Machine-learning estimates, not calculations

1. cubic Y2O3 in Ia-3, K on Y's site next to interstitial K: surrogate HSE06 pair binding energy for n-type limit, EF = Ec (isolated defects minus complex) 0.4 eV
2. ZnO, interstitial Cl atom neighboring substitutional Ag on the Zn site (Cl_i–Ag_Zn): estimated HSE06 pair binding energy for Ag_Zn^0 + Cl_i^+ → (Ag_Zn-Cl_i)^+ (isolated defects minus complex) 0.49 eV